Approximate values from a learned model:

| Compound | Theory | Remark | Gate electrode EWF [eV] |
|---|---|---|---|
| IrV on amorphous Al2O3 | ML-r²SCAN | a learned potential made the glass; this method failed a lab check | 4.3 |
| crystalline V3ZrN4 on amorphous Al2O3 with 4.5 O/nm² between them | ML-r²SCAN | a learned potential made the glass; this method failed a lab check | 5.2 |
| Ca3W on amorphous Al2O3 | ML-r²SCAN | a learned potential made the glass; this method failed a lab check | 3.3 |
| film of Bi3Ir on amorphous ZrO2 | ML-r²SCAN | a learned potential made the glass; this method failed a lab check | 4.3 |
| SiTa on amorphous HfSiO4 | ML-r²SCAN | a learned potential made the glass; this method failed a lab check | 4.3 |
| film of crystalline ScTaN2 on amorphous HfO2 | ML-r²SCAN | a learned potential made the glass; this method failed a lab check | 3.6 |
| film of crystalline TaWC2 on amorphous ZrO2, interfacial oxygen 4.5 nm⁻² | ML-r²SCAN | a learned potential made the glass; this method failed a lab check | 4.0 |
| film of V3Lu on amorphous SiO2 | ML-r²SCAN | a learned potential made the glass; this method failed a lab check | 3.3 |
| Ga3Al on amorphous SiO2 | ML-r²SCAN | a learned potential made the glass; this method failed a lab check | 4.1 |
| film of Ca3Sc on amorphous SiO2 | ML-r²SCAN | a learned potential made the glass; this method failed a lab check | 3.0 |
| film of largely disordered TaY on amorphous Al2O3 | ML-r²SCAN | a learned potential made the glass; this method failed a lab check | 3.3 |
| film of NbSr on amorphous Al2O3, interfacial oxygen 2 nm⁻² | ML-r²SCAN | a learned potential made the glass; this method failed a lab check | 3.2 |
| Ag3Al on amorphous HfO2 | ML-r²SCAN | a learned potential made the glass; this method failed a lab check | 3.8 |
| film of Zn3Sb on amorphous Al2O3, interfacial oxygen 4.5 nm⁻² | ML-r²SCAN | a learned potential made the glass; this method failed a lab check | 4.6 |
| film of largely disordered Cd on amorphous ZrO2 | ML-r²SCAN | a learned potential made the glass; this method failed a lab check | 3.9 |
| film of largely disordered La3Ru on amorphous ZrO2 | ML-r²SCAN | a learned potential made the glass; this method failed a lab check | 3.5 |
| film of Al3Ta on amorphous HfO2, interfacial oxygen 2 nm⁻² | ML-r²SCAN | a learned potential made the glass; this method failed a lab check | 3.6 |
| film of Be3Bi on amorphous HfO2 | ML-r²SCAN | a learned potential made the glass; this method failed a lab check | 3.5 |
| film of crystalline WZrC2 on amorphous HfO2 | ML-r²SCAN | a learned potential made the glass; this method failed a lab check | 4.0 |
| film of Tl3Zn on amorphous SiO2 | ML-r²SCAN | a learned potential made the glass; this method failed a lab check | 3.7 |
| film of Au3Pt on amorphous ZrO2 | ML-r²SCAN | a learned potential made the glass; this method failed a lab check | 5.0 |
| film of Zr3Ag on amorphous ZrO2 | ML-r²SCAN | a learned potential made the glass; this method failed a lab check | 3.7 |
| film of crystalline NbTaC2 on amorphous HfO2 | ML-r²SCAN | a learned potential made the glass; this method failed a lab check | 4.0 |
| film of largely disordered AgHf on amorphous Al2O3, interfacial oxygen 7 nm⁻² | ML-r²SCAN | a learned potential made the glass; this method failed a lab check | 3.8 |
| film of Re3Zr on amorphous Al2O3, interfacial oxygen 7 nm⁻² | ML-r²SCAN | a learned potential made the glass; this method failed a lab check | 4.4 |
| film of CoCr on amorphous HfO2, interfacial oxygen 4.5 nm⁻² | ML-r²SCAN | a learned potential made the glass; this method failed a lab check | 4.6 |
| film of BiPt on amorphous HfO2 | ML-r²SCAN | a learned potential made the glass; this method failed a lab check | 4.3 |
| Fe3Ti on amorphous HfO2 | ML-r²SCAN | a learned potential made the glass; this method failed a lab check | 3.9 |
| film of Au3Sc on amorphous HfSiO4 | ML-r²SCAN | a learned potential made the glass; this method failed a lab check | 4.2 |
| film of crystalline Pt3Tc on amorphous HfO2, interfacial oxygen 4.5 nm⁻² | ML-r²SCAN | a learned potential made the glass; this method failed a lab check | 5.7 |
| film of crystalline MoV on amorphous Al2O3, interfacial oxygen 2 nm⁻² | ML-r²SCAN | a learned potential made the glass; this method failed a lab check | 4.1 |
| Ga3Al on amorphous HfO2 with 7 O/nm² between them | ML-r²SCAN | a learned potential made the glass; this method failed a lab check | 4.0 |